Note: every value here is a machine-learned estimate of the named method's result; none was calculated or measured. Some random noise has been added.

When Mg substituting for Si at the interface of SiGe(110) with an overlayer of CoSi2 (fluorite type) (remark: an idealized interface) is treated with surrogate r2SCAN, the minimum segregation energy (interface minus semiconductor interior, at the most favourable site) is about -1.20 eV.
Turning to N occupying one Ge site at the interface of Ge(110) with an overlayer of Rh (remark: an idealized interface), the surrogate r2SCAN best-site segregation energy amounts to about -1.4 eV.
As for one Pt atom in an interstitial position at the Ge(001) face beneath a layer of amorphous HfO2 (remark: an idealized interface; a learned potential made the glass), the dopant segregation energy with surrogate r2SCAN comes out at about -0.61 eV.
Modelling an extra Fe atom between lattice sites at the SiGe(001) face beneath a layer of Ta5Si3 (remark: an idealized interface) with surrogate r2SCAN, one finds that the best-site segregation energy (interface minus semiconductor interior) is -2.8 eV.
